Estimates, from a fitted model

For each compound: ML-estimated lattice parameter a [nm]; ML-estimated volume per atom [Å³ per atom]; ML-estimated total thermal conductivity [W/m·K]; ML-estimated bulk modulus [GPa]; ML-estimated maximum zone-centre phonon frequency [cm⁻¹]
Bi2 Fe1 Pd1 Zr2 (No. 122): 0.66 21.1 4.89 116 228
Cu4 Si4 Zr5 (No. 87): 0.70 16.13 16.9 142 384
Hg1 Sb2 Se4 (No. 166): 0.616 27.0 0.58 34.0 214
Cs2SnBr3.8Cl2.2 (No. 225): 1.05 34.0 0.56 10.5 273
Ga0.61Ni0.4554Tl0.0046Co0.93 (No. 221): 0.351 11.79 25.9 182 280
Al1 Ca1 N1 Pd1 (No. 129): 0.391 15.67 18.8 101 674
Co1 Gd1 Ge5 (No. 123): 0.446 18.15 13.7 93 288
garnet-type Ca3In2Ge3O12: 1.28 12.43 5.4 137 823